# ML estimates (not simulated directly)

La3TaAgTeO10 (P-1) | ML-r²SCAN+U and HSE06 | birefringence Δn 0.128
VO(AsO4) (Pnma, #62) | ML-r²SCAN with spin–orbit coupling | SOC-corrected r2SCAN band gap 2.33 eV
Sr8Be3In4As6P4 (Cm, #8) | ML-r²SCAN with spin–orbit coupling | SOC-induced conduction-band spin splitting 0.1 meV
Sr2Pb(NO3)2Cl2 (I41/amd, #141) | ML-r2SCAN | bulk modulus 40 GPa